Approximate values: calculated results with some random noise added.

Question: For carbon occupying germanium or silicon sites at the interface of silicon grown on (001)-oriented Si0.75Ge0.25 (1.66·10¹⁴ at./cm²) (remark: the alloy is an ordered stand-in), what is the band offset shift (Si − Si0.75Ge0.25) in approximate HSE? Answer: about 0.00 eV.
For Sc substituting for Al or In at the In0.5Al0.5As/InP(001) interface (1.43·10¹⁴ at./cm²), the shift of the VBO and CBO (In0.5Al0.5As − InP) expected from approximate r²SCAN is about 0.0 eV.
We report the approximate r²SCAN shift of the VBO and CBO (In0.5Ga0.5As − InP) for Sc substituting for Ga or In at the In0.5Ga0.5As/InP(001) interface (1.43·10¹⁴ at./cm²) as 0.00 eV.
In approximate r²SCAN, the band offset shift (Si − Si0.75Ge0.25) associated with N in place of Ge or Si at the interface of Si on Si0.75Ge0.25(001) (1.66×10¹⁴ per cm²) (remark: another sort of site lies lower; the alloy is an ordered stand-in; a nearly equal site gives another shift) is -0.08 eV.
In this work, the shift of the VBO and CBO (In0.25Ga0.75As − GaAs) for Fe in place of Ga or In at the interface of In0.25Ga0.75As on GaAs(001) (1.56×10¹⁴ per cm²) at the approximate r²SCAN level is about 0.01 eV.
The approximate r²SCAN prediction for the shift of the VBO and CBO (In0.5Ga0.5P − GaAs) of N substituting for As or P at the In0.5Ga0.5P/GaAs(001) interface (0.78·10¹⁴ at./cm²) is -0.01 eV.
Applied to N in place of As at the interface of In0.25Ga0.75As on GaAs(001) (1.56×10¹⁴ per cm²), approximate r²SCAN gives the shift of the VBO and CBO (In0.25Ga0.75As − GaAs) as about 0.0 eV.
The approximate r²SCAN result for the shift of the VBO and CBO (In0.5Ga0.5As − InP) of B substituting for Ga or In at the In0.5Ga0.5As/InP(001) interface (0.72·10¹⁴ at./cm²) is 0.0 eV.
In the approximate r²SCAN description of Sc substituting for Al or Ga at the Al0.25Ga0.75N/GaN(0001) interface (2.85·10¹⁴ at./cm²), the shift of the VBO and CBO (Al0.25Ga0.75N − GaN) is 0.01 eV.
The approximate HSE data give the shift in band alignment of Si0.75Ge0.25 with respect to silicon for Si0.75Ge0.25 on (110) Si with C substitution for either Ge or Si at the interface (1.19·10¹⁴ at./cm²) (remark: the alloy is an ordered stand-in) as 0.0 eV.
Q: What is the approximate r²SCAN shift in band alignment of GaAs with respect to germanium for Sn substituting for Ge at the interface between GaAs and the Ge(001) substrate (0.78·10¹⁴ at./cm²)? A: about -0.01 eV.
Going by approximate HSE, the shift of the VBO and CBO (In0.25Ga0.75As − GaAs) for Bi in place of As at the interface of In0.25Ga0.75As on GaAs(001) (1.56×10¹⁴ per cm²) should be about 0.01 eV.
Estimated shift of the VBO and CBO (Al0.25Ga0.75N − GaN) for Fe substituting for Al or Ga at the Al0.25Ga0.75N/GaN(0001) interface (2.85·10¹⁴ at./cm²) (approximate r²SCAN): about 0.00 eV.
For the shift of the VBO and CBO (In0.5Al0.5P − In0.5Ga0.5P) for O in place of P at the interface of In0.5Al0.5P on In0.5Ga0.5P(001) (1.55×10¹⁴ per cm²), the approximate r²SCAN value is 0.00 eV.
